Values estimated by a neural network for materials that may not exist (not simulated directly):

According to ML-r²SCAN, monoclinic SrMn2B2Ir3Pd (space group Cm) has a resistivity at 300 K of 59 μΩ cm.